# Neural-network predictions for possibly hypothetical materials (not first-principles results)

Crystal, Method, Result
BeSe(110) (F-43m)/TlCl(110) (Pm-3m) interface, ML-r²SCAN+rVV10 with HSE06 band edges, valence-band edge of BeSe above that of TlCl 1.0 eV
ScAlN2(100) (Pmc2_1) [wurtzite (11-20)]/K3Bi(0001) (P6_3/mmc) interface, ML-r²SCAN+rVV10 with HSE06 band edges, valence-band edge of ScAlN2 above that of K3Bi -1.3 eV
BaTiO3(100) (Amm2)/GaP(110) (F-43m) interface, ML-r²SCAN+rVV10 with HSE06 band edges, valence-band edge of BaTiO3 above that of GaP -2.2 eV
Pnma Sr3GeO(010) on P21 Te2O5(100), ML-r²SCAN+rVV10 with HSE06 band edges, valence-band edge of Sr3GeO above that of Te2O5 2.8 eV
KH(100) (Fm-3m)/ZnGeP2(110) (I-42d) interface, ML-r²SCAN+rVV10 with HSE06 band edges, valence-band edge of KH above that of ZnGeP2 -0.4 eV
P-62m NaO(10-10) on I-42d CuInSe2(101), ML-r²SCAN+rVV10 with HSE06 band edges, valence-band edge of NaO above that of CuInSe2 -1.3 eV
SrZrO3(010) (Pnma)/Cu2ZnSnSe4(001) (I-4) interface, ML-r²SCAN+rVV10 with HSE06 band edges, valence-band edge of SrZrO3 above that of Cu2ZnSnSe4 -2.2 eV
Pm-3m KHgF3(100) on Fm-3m NaBr(100), ML-r²SCAN+rVV10 with HSE06 band edges, valence-band edge of KHgF3 above that of NaBr -0.1 eV
"BaH2(011) (Pnma)/CdZnTe2(100) (P-4m2) [zincblende (110)] interface, fit 3", ML-r²SCAN+rVV10 with HSE06 band edges, valence-band edge of BaH2 above that of CdZnTe2 -1.5 eV
"La2O3(0001) (P-3m1)/SrY2O4(100) (Pnma) interface, fit 2", ML-r²SCAN+rVV10 with HSE06 band edges, valence-band edge of La2O3 above that of SrY2O4 -0.2 eV
NiSi3P4(102) (I-42m)/AgAlSe2(101) (I-42d) interface, ML-r²SCAN+rVV10 with HSE06 band edges, valence-band edge of NiSi3P4 above that of AgAlSe2 1.1 eV
BaSiO3(001) (P2_12_12_1)/GeTe(110) (Fm-3m) interface, ML-r²SCAN+rVV10 with HSE06 band edges, valence-band edge of BaSiO3 above that of GeTe -3.5 eV
"MgB4(100) (Pnma)/Si(110) (Fd-3m) interface, fit 2", ML-r²SCAN+rVV10 with HSE06 band edges, valence-band edge of MgB4 above that of Si 1.1 eV
"PdS2(001) (Pbca)/Sr2Si(010) (Pnma) interface, fit 3", ML-r²SCAN+rVV10 with HSE06 band edges, valence-band edge of PdS2 above that of Sr2Si -0.2 eV
P63/mmc BN(0001) on Cm AlGa3N4(010) [wurtzite (11-20)], ML-r²SCAN+rVV10 with HSE06 band edges, valence-band edge of BN above that of AlGa3N4 -0.2 eV
"BaTiF6(01-12) (R-3m)/Ca2PI(10-14) (R-3m) interface, fit 2", ML-r²SCAN+rVV10 with HSE06 band edges, valence-band edge of BaTiF6 above that of Ca2PI -5.9 eV